Predictions of a model fitted to DFT for known or invented materials (not first-principles results)

Within ML-r2SCAN with HSE06 band edges, Sr5Ge3 on InAlAs2(110) (remark: this method failed a lab check) is found to have a Schottky barrier to the conduction band of 0.47 eV.
Within ML-DFT (r2SCAN), the Co<sub>5</sub>Ga<sub>3</sub> (10-14) surface (space group R-3m) is found to have a γ<sub>surf</sub> of 1.85 J m-2.
Within ML-r2SCAN, from the Fermi surface, InIrO<sub>9</sub>RuZr<sub>2</sub> (space group C2/m) is found to have an average plasma frequency of 0.95 eV.
Within ML-r2SCAN+rVV10, two-layer HfZrS<sub>6</sub> (remark: this method failed a lab check) is found to have a work of separation of 0.325 J m-2.
the cubic LiCl (100)/tetragonal AlGaAs<sub>2</sub> (100) [zincblende (110)] heterojunction was studied in ML-r2SCAN+rVV10 with HSE06 band edges, where its valence band offset E<sub>v</sub>(LiCl) − E<sub>v</sub>(AlGaAs<sub>2</sub>) equals -3.95 eV.
A native gold interstitial (Au<sub>i</sub>) in AuCs<sub>3</sub>Se<sub>2</sub> (space group I4<sub>1</sub>32) was studied in ML-hybrid DFT (HSE06) (remark: further charges may be stable), where its ε(+1/0) − E<sub>v</sub> equals 1.75 eV.
Ca<sub>11</sub>IrNb<sub>6</sub>O<sub>30</sub>Sr<sub>3</sub> (space group R-3c) was studied in ML-r2SCAN+U, where its modulus of rigidity (G) equals 62 GPa.
Within ML-hybrid DFT (HSE06), melt-quenched amorphous Te<sub>0.43</sub>Ge<sub>0.38</sub>Ga<sub>0.11</sub>Si<sub>0.08</sub> (remark: a learned potential made the glass) is found to have an estimated E<sub>g</sub> (without band tails) of 1.43 eV.
Within ML-RPBE, the LaMg<sub>3</sub>Pd (011) surface (space group P2<sub>1</sub>/m) is found to have a RPBE ΔE<sub>ads</sub>(*H) of -0.51 eV.
Within ML-hybrid DFT (HSE06), PtRh<sub>2</sub>Se<sub>4</sub> (space group Imma) is found to have an estimated E<sub>gap</sub> of 0.00 eV.
Within ML-DD-RSH-CAM, a lithium-for-zinc substitution (LiZn) in ordered Mg<sub>0.5</sub>Zn<sub>0.5</sub>O (space group P3m1) (remark: further charges may be stable) is found to have an ε(0/-1) − E<sub>v</sub> of 2.05 eV.
AsCuKO<sub>4</sub> (space group I-4) was studied in ML-r2SCAN+rVV10, where its direction-averaged phonon thermal conductivity of the isotopically pure crystal at 300 K from the Boltzmann transport equation with r2SCAN equals 2.04 W/m-K.